Learned estimates of DFT results for possibly hypothetical materials

Calculations on Cr3Ca on amorphous Al2O3 with 2 O/nm² between them with ML-DFT-r2SCAN (remark: a learned potential made the glass; this method failed a lab check) yield a WF_eff of 3.3 eV.